Crystal; Symmetry; Case; Method; Energy of formation [eV]
tetragonal AcAsO4; I41/a; neutral V_O defect, in the oxygen-rich limit; ML-DFT (r2SCAN); 2.91